Machine-learning estimates, not calculations

With ML-estimated HSE06, we obtain for boron substituting for hafnium next to an Y_Hf substitution in monoclinic HfO2 (remark: shallow levels aren't counted) a CBM-referenced depth of ε(+1/0) of 5.18 eV.
With ML-predicted HSE06, we obtain for Cd occupying one C site and one N atom in an interstitial position side by side in 4H-SiC (remark: shallow levels aren't counted) an energy of the 0/-1 transition below the conduction band bottom of 1.47 eV.
Calculations on Mn on Al's site next to interstitial vanadium (V, which isn't a vacancy) in theta-Al2O3 in C2/m with surrogate HSE06 (remark: shallow levels aren't counted) yield an E<sub>c</sub> − ε(0/1−) of 0.9 eV.
Calculations on one C atom in place of a host La atom in the first coordination shell of a single Be atom replacing La in A-La2O3 with estimated HSE06 (remark: shallow levels aren't counted) yield a charge transition level (+1/0) below the conduction band minimum of 4.1 eV.
With ML-estimated HSE06, we obtain for a Cl atom occupying a N site beside a Ca_Al substitution in wurtzite AlN in P63mc (remark: shallow levels aren't counted) a ε(0/-1) measured down from the conduction band edge of 0.31 eV.
With ML-estimated HSE06, we obtain for the Sc_Hf-Y_Zr pair in HfZrO4 in Pc (an ordered alloy) (remark: shallow levels aren't counted) a +2/+1 transition level relative to the CBM (downward) of 5.18 eV.
With estimated HSE06, we obtain for Al on Zr's site next to Ni on Zr's site in monoclinic ZrO2 (remark: shallow levels aren't counted) a 0/-1 thermodynamic level below the CBM of 3.92 eV.